These notes report only estimates from a machine-learned model of what the named methods would give, not calculations or measurements. Some random noise has been added.

The predicted interstitial trapping energy for the complex formed when an interstitial Au atom joins the vacancy-dopant cluster Be3V in silicon (remark: all defects neutral), using ML-HSE06, is about 4.48 eV.
The ML-HSE06 result for the binding energy (drop in energy from two distant neutral defects to one neutral pair) of the nearest-neighbour pair of Mo at a site normally held by In and the Cd_In substitutional defect in InP is 0.54 eV.
For a single Cr interstitial paired with an interstitial Ni atom at nearest-neighbour distance in C (remark: all defects neutral), we find the ML-HSE06 defect-defect binding energy to be 4.34 eV.
Within the ML-HSE06 approximation, the pair binding energy (neutral charge states, negative if unbound) for the nearest-neighbour pair of B at an interstitial site and substitutional N on the Se site in bulk 2H-WSe2 takes the value 1.67 eV.
Using ML-r2SCAN, we find that the segregation energy (energy change on moving the dopant from inside the semiconductor to its most stable interface site) for an interface between Ta3Sn and Si(110) containing a single Mo interstitial (remark: an idealized interface) is -2.9 eV.
According to ML-HSE06, the binding energy (energy released when two neutral defects form a neutral pair) for interstitial B and Al at a site normally held by La side by side in La2O3 equals 2.2 eV.
For Y substituting for Si and the Ni interstitial in adjacent positions in the SiGe, ordered as zinc blende (the real alloy is random) lattice, we find the ML-HSE06 binding energy (separated minus paired, all defects neutral) to be 1.78 eV.
For a film of Cr(110) on ZnO(10-10) (wurtzite structure) with 11.9 atoms/nm² of O at the interface (remark: this method failed a lab check: a work of adhesion's change between two substrates), ML-r2SCAN+rVV10 gives the impurity-modified work of separation as 0.5 J/m².
Estimated impurity-modified work of separation for the Cu3Au(111)/fluorite-type CaF2(111) junction incorporating 0.56 ML of Zr (remark: not checked against measurements) (ML-r2SCAN): 1.3 J/m2.
For one Sc atom in place of a host Si atom directly beside the Cr_i defect in 3C-SiC, ML-HSE06 gives the neutral-pair binding energy (positive when the pair is more stable than its separate neutral parts) as about 2.8 eV.
The predicted pair dissociation energy (energy needed to split the neutral pair into isolated neutral defects) for a complex of Te on a host lattice site and an extra O atom between lattice sites at nearest-neighbour separation in germanium, using ML-HSE06, is about 1.2 eV.
For the pair binding strength (energy by which the neutral pair lies below its separate neutral constituents) for the first-neighbour pair formed by Ga substituting for Si and Sn on the Si sublattice in silicon, the ML-HSE06 value is 0.1 eV.
